compound  symmetry  theory  interband ε2 (2 eV)
Sm9Zn2Pd  P-6m2  ML-DFT-r2SCAN  21.7
Gd2AgO4  I4/mmm, #139  ML-DFT-r2SCAN  0.307
Al8ZnSn2  Immm, #71  ML-DFT-r2SCAN  31.7
CaZrSn  P4/nmm, #129  ML-DFT-r2SCAN  16.8
YRhNb4  I4/mmm, #139  ML-DFT-r2SCAN  27.5
Ca3Y3Nb2B14  Cmcm, #63  ML-DFT-r2SCAN  12.7
Pd7Zn2Al3  P2/m, #10  ML-DFT-r2SCAN  11.6
ErPdIn  P-62m  ML-DFT-r2SCAN  17.3
CaCoGePt  R3  ML-DFT-r2SCAN  17.4
Ca3Y2Al9  Im-3m, #229  ML-DFT-r2SCAN  25.2
BaBe3Ge2  P63/mmc, #194  ML-DFT-r2SCAN  13.6
Nb2Ge5PtB2  Cmmm, #65  ML-DFT-r2SCAN  26.8
Zr4SnSe5  C2/m, #12  ML-DFT-r2SCAN  10.5
Ca4Cu3Ag  Pmm2, #25  ML-DFT-r2SCAN  8.9
MnTiPdP2  I-4m2, #119  ML-DFT-r2SCAN  20.0
Sc2TiNi6Ir7  P4/nmm, #129  ML-DFT-r2SCAN  30.1
Sr3Ag2As4  C2/m, #12  ML-r2SCAN+rVV10  10.0
MgMn4Al3  Pmma  ML-DFT-r2SCAN  19.9
AuIn4S5  I4/mmm  ML-r2SCAN+rVV10  2.50
Ca2Au4Zn3Bi  P-4m2  ML-DFT-r2SCAN  16.0
Ca4Ni7P7Ru2  F-43m, #216  ML-DFT-r2SCAN  15.0
Sr2MnVF2  P-1, #2  ML-DFT-r2SCAN  8.9
SrCaRh  Pmma, #51  ML-DFT-r2SCAN  13.3
La2MgZn4In3  P-4m2  ML-DFT-r2SCAN  22.2